Values estimated by a neural network for known or invented materials (not first-principles results).

With ML-r2SCAN meta-GGA, we obtain for amorphous Sb92Mg8 oxide (remark: a learned potential made the glass) a static dielectric constant ε0 of 15.